Machine-learning estimates, not calculations

Task: estimate the surrogate r2SCAN+rVV10 result for the WN(0001) (P-6m2)/Dy(0001) (P6_3/mmc) interface.
Answer: work of separation W_sep 5.3 J m⁻²

Q: What does surrogate r2SCAN+rVV10 give for the ZrMo2(110) (Fd-3m)/Bi2In4S9(001) (P2_1/m) interface (remark: this method failed a lab check: work of separation)?
A: The work of separation W_sep is 3.4 J m⁻².